{"formula": "a-Ga₀.₀₅Ge₀.₃₇Si₀.₀₇Se₀.₅₁", "xc": "ML-r2SCAN+D3", "remark": "a learned potential made the glass", "formation energy E_f [eV/atom]": -0.19}
{"formula": "a-Ge₀.₅As₀.₂₂Se₀.₀₂S₀.₂₆", "xc": "ML-r2SCAN+D3", "remark": "a learned potential made the glass", "formation energy E_f [eV/atom]": -0.04}
{"formula": "a-Ga₀.₁₅Ge₀.₁As₀.₇₅", "xc": "ML-r2SCAN+D3", "remark": "a learned potential made the glass", "formation energy E_f [eV/atom]": -0.21}
{"formula": "a-Ga₀.₆₃La₀.₂₉Ta₀.₀₈O₁.₅₈", "xc": "ML-DFT-r2SCAN", "remark": "a learned potential made the glass", "formation energy E_f [eV/atom]": -2.74}